Estimates, from a fitted model

Each compound, then its ML-estimated total thermal conductivity [W/(m K)]
Ca₀.₈₇Sr₀.₁₃F₂ | 4.7
VSbOs | 11
Mg₂SeN₂ | 5.7
Cu₃NbS₃.₇₈Se₀.₂₂ | 3.4
SrAg2S2 | 1.1
Cs₂Sb₈Se₃ | 0.70
LaCo₈As₅ | 2.0
NbPO₄ | 3.6
ZnSbTe | 2.8
AsKS₂ (space group C2/c) | 1.6
CsSb₂Ru₂ | 7.6
YbFe₂Bi₂ | 5.5
CuH2 (space group Fm-3m) | 9
Cu₃NbS₃.₁₅Se₀.₈₅ | 3.0
NaFe₀.₉₇La₀.₀₃F₄ | 3.1
Ge₄.₀₀₈Mn₀.₇₃Ru₂.₁₉ | 3.4
Sc₃Be₂I₉O₂₉ | 1.4
VFeBi | 8
Mg₂Ge₀.₃₅Si₀.₆₅ | 4.0
NaLuW₂O₈ | 2.8
LiAlS2 | 10
CeTi₄N₁₀ | 10
CdSe0.67S0.33 | 4.9
Sr₂HgP₂ (space group Cmc2₁) | 1.3